Machine-learning estimates, not calculations

alpha-Al2O3 in R-3c, Ca on the Al sublattice as a nearest neighbour of substitutional F on the O site | ML-predicted HSE06 | binding energy (positive if they attract) (Ca_Al(-1) + F_O(-1) → Ca_Al–F_O(-2)): 0.55 eV
β-Ga2O3 in C2/m, complex of a vacancy on the O site and interstitial Cu | estimated HSE06 | energy lowering upon pairing, v_O(0) + Cu_i(-1) → v_O–Cu_i(-1): 1.03 eV
polar orthorhombic HfO2, single K atom replacing Hf immediately neighbouring interstitial Co | ML-estimated HSE06 | pair binding energy (K_Hf(-3) + Co_i(-1) → K_Hf–Co_i(-4)): 0.23 eV
4H-SiC, single B atom replacing C next to a single As atom replacing C | surrogate HSE06 | binding energy (positive if they attract) (between neutral defects): 3.07 eV
zinc-blende SiGe, Co on Ge's site next to interstitial O, an ordered alloy | surrogate HSE06 | fixed-charge binding energy (q = 0): 0.54 eV
MgO in Fm-3m, one Mn atom in an interstitial position next to Be at an interstitial site | estimated HSE06 | binding energy of the pair in charge state +2: 0.57 eV
anatase TiO2, Y on Ti's site next to interstitial Co | ML-HSE06 | binding energy (positive if they attract) (Fermi level at the host's own trapped hole's level): -0.19 eV
crystalline InGaZnO4, with Ga and Zn ordered in rows, S_O substitution beside Li on the Zn site | estimated HSE06 | neutral-state association energy: 1.02 eV
beta-Si3N4, P_N-Si_N pair | surrogate HSE06 | binding energy (positive if they attract) (between neutral defects): 0.81 eV
monoclinic ZrO2 in P21/c, Ta substituting for Zr in the first coordination shell of Te substituting for O | ML-HSE06 | binding energy, neutral complex from neutral partners: 0.46 eV
cubic Sc2O3 in Ia-3, Ni_Sc-V_Sc pair | ML-estimated HSE06 | binding energy (positive if they attract) (Ni_Sc(-1) + v_Sc(-3) → Ni_Sc–v_Sc(-4)): -0.37 eV
diamond cubic Si in Fd-3m, interstitial Cu next to interstitial O | ML-estimated HSE06 | binding energy (positive if they attract) (Cu_i(0) + O_i(0) → Cu_i–O_i(0)): 0.24 eV
zinc-blende BAs, N occupying one As site paired with substitutional B on the As site at nearest-neighbour distance | surrogate HSE06 | binding energy of the pair in charge state 0: 0.3 eV
zinc-blende AlAs, cobalt interstitial paired with interstitial hydrogen | ML-predicted HSE06 | neutral complex dissociation energy: 2.37 eV
bromellite (BeO), complex of substitutional F on the O sublattice and interstitial Cu | ML-estimated HSE06 | energy gain upon F_O(-1) + Cu_i(-1) → F_O–Cu_i(-2): 2.11 eV
wurtzite AlN, nearest-neighbour configuration of an interstitial Mn atom and Hf substituting for Al | ML-predicted HSE06 | binding energy with the Fermi level at the conduction band's bottom: 1.26 eV